Estimates for ideal, clean interfaces

| Compound | Functional | Remark | Work of separation [J m⁻²] |
|---|---|---|---|
| Ta5Si3 (110) [I4/mcm] on top of Cs2SnCl6 (100) [Fm-3m] | estimated r2SCAN+rVV10 | this method failed a lab check: work of separation | 0.67 |
| AcH2 (110) [Fm-3m] on top of NiSb (10-11) [P63/mmc] | estimated r2SCAN+rVV10 | - | 1.84 |
| YSi2 (11-20) [P6/mmm] on top of Ir3Si4 (100) [Pnma] | estimated r2SCAN+rVV10 | - | 2.46 |
| In (110) [I4/mmm] on top of ScSe (100) [Fm-3m] | estimated r2SCAN+rVV10 | - | 0.89 |
| P4/nmm ZrSiS(001) on Pm-3n V3Sb(110) | estimated r2SCAN+rVV10 | - | 2.67 |
| Pt2Ge3 (100) [Pnma] on top of YPO4 (100) [I41/amd] | estimated r2SCAN+rVV10 | this method failed a lab check: work of separation | 0.73 |
| ZrAl3 (001) [I4/mmm] on top of NbN (10-10) [P-6m2] | estimated r2SCAN+rVV10 | - | 3.48 |
| ZnO (10-10) [P63mc] on top of AlSb (110) [F-43m] | estimated r2SCAN+rVV10 | - | 1 |
| RbSmS2 (11-20) [R-3m] on top of AgScSe2 (10-10) [P-3m1] | estimated r2SCAN+rVV10 | - | 0.72 |
| Zr5Al3C (10-10) [P63/mcm] on top of Ac (100) [Fm-3m] | estimated r2SCAN+rVV10 | - | 2.12 |
| FeSn (0001) [P6/mmm] on top of AlTi4N3 (0001) [P63/mmc] | estimated r2SCAN+rVV10 | - | 4.47 |
| PtSe2 (0001) [P-3m1] on top of NbN (10-11) [P-6m2] | estimated r2SCAN+rVV10 | - | 2.08 |
| ZnS (100) [F-43m] on top of ZrSe3 (101) [P21/m] | estimated r2SCAN+rVV10 | - | 0.59 |
| FePd (001) [P4/mmm] on top of SrMoO4 (001) [I41/a] | estimated r2SCAN+rVV10 | this method failed a lab check: work of separation | 1.45 |
| MnAs (10-10) [P63/mmc] on top of Ti (10-10) [P63/mmc] | estimated r2SCAN+rVV10 | - | 3.34 |
| P-3m1 Ba3MgNb2O9(11-20) on Fd-3m C(110) | estimated r2SCAN+rVV10 | - | 1.7 |
| Y2BiO2 (001) [I4/mmm] on top of Bi2GeO5 (100) [Cmc21] | estimated r2SCAN+rVV10 | this method failed a lab check: work of separation | 2.99 |
| P-62m Pt2Ge(10-10) on Pna21 ZnGeN2(100) | estimated r2SCAN+rVV10 | this method failed a lab check: work of separation | 2.27 |
| Im-3m Cr(100) on Pm-3m FeRh(100) | estimated r2SCAN+rVV10 | - | 5.39 |
| RuAl (110) [Pm-3m] on top of SrY2O4 (001) [Pnma] | estimated r2SCAN+rVV10 | this method failed a lab check: work of separation | 1.44 |
| LaZn5 (10-10) [P6/mmm] on top of LaVO4 (010) [P21/c] | estimated r2SCAN+rVV10 | this method failed a lab check: work of separation | 1.44 |
| Zr2InN (0001) [P63/mmc] on top of PdAs2 (111) [Pa-3] | estimated r2SCAN+rVV10 | - | 3.76 |
| P-6m2 WC(11-20) on P63/mmc Sm(0001) | estimated r2SCAN+rVV10 | - | 3.62 |
| Pb (001) on zircon-type YVO4 (110) | estimated r2SCAN+rVV10 | this method failed a lab check: a work of adhesion's change between two substrates | 0.4 |